Estimated by a model fitted to DFT

{"formula": "alpha-Al2O3", "case": "interstitial K directly beside the Ni_Al substitutional defect", "xc": "ML-estimated HSE06", "remark": "shallow levels aren't counted", "CBM-referenced depth of ε(-1/-2) [eV]": 1.01}
{"formula": "monoclinic HfO2", "sg": "P21/c", "case": "single Li interstitial paired with one C atom in an interstitial position at nearest-neighbour distance", "xc": "ML-HSE06", "remark": "shallow levels aren't counted", "-2/-3 level relative to the VBM [eV]": 5.45}
{"formula": "wurtzite GaN", "case": "complex of a Be_i interstitial and a Ga atom at an interstitial site", "xc": "surrogate HSE06", "remark": "shallow levels aren't counted", "transition level below conduction band (+5/+3) [eV]": 1.93}
{"formula": "4H-SiC", "case": "nearest-neighbour pair of the Al-on-Si substitution and N occupying one Si site", "xc": "surrogate HSE06", "remark": "shallow levels aren't counted", "position of the -1/-2 level above the VBM [eV]": 2.96}